ML-r2SCAN+rVV10 with HSE06 band edges gives the cubic TiW(100) [bcc (100)]/cubic Ba2MgWO6(110) interface (remark: this method failed a lab check) an electron barrier of 0.32 eV. ML-r2SCAN+rVV10 with HSE06 band edges predicts that Fm-3m Pd(110) on P63mc AlN(0001)B, fit 2 (remark: this method failed a lab check) has an electron barrier of 3.46 eV. ML-r2SCAN+rVV10 with HSE06 band edges gives P63/mmc Ti(0001) on R-3c AlF3(10-11), fit 2 (remark: this method failed a lab check) an electron barrier of 2.99 eV. ML-r2SCAN+rVV10 with HSE06 band edges predicts that the tetragonal Pt2Si(101)/trigonal MgBe2N2(10-11) interface (remark: this method failed a lab check) has an electron barrier of 4.12 eV. ML-r2SCAN+rVV10 with HSE06 band edges gives the hexagonal Hf(0001)/cubic Sc4C3(110) interface (remark: this method failed a lab check) an electron barrier of 0.59 eV. ML-r2SCAN+rVV10 with HSE06 band edges predicts that the tetragonal Ba2Nb5O9(001)/cubic SrS(100) interface (remark: this method failed a lab check) has an electron barrier of 1.24 eV. ML-r2SCAN+rVV10 with HSE06 band edges predicts that the cubic LiZn(100)/orthorhombic GaO2H(100) interface (remark: this method failed a lab check) has an electron barrier of 0.34 eV. ML-r2SCAN+rVV10 with HSE06 band edges predicts that Pm-3m LaZn(110) on I41/amd YPO4(110) (remark: this method failed a lab check) has an electron barrier of 2.25 eV. ML-r2SCAN+rVV10 with HSE06 band edges gives the hexagonal NiSb(0001)/trigonal Ge2As2Te5(0001) interface (remark: this method failed a lab check) an electron barrier of 0.12 eV. ML-r2SCAN+rVV10 with HSE06 band edges gives the cubic Sc3InN(110)/cubic PoO2(110) interface (remark: this method failed a lab check) an electron barrier of -0.04 eV. ML-r2SCAN+rVV10 with HSE06 band edges gives the tetragonal Hf5Te4(100)/orthorhombic Ca3Ti2O7(100) interface, fit 2 (remark: this method failed a lab check) an electron barrier of 0.37 eV. ML-r2SCAN+rVV10 with HSE06 band edges predicts that the hexagonal TaS2(0001)/cubic CaS(100) interface (remark: this method failed a lab check) has an electron barrier of 3.11 eV.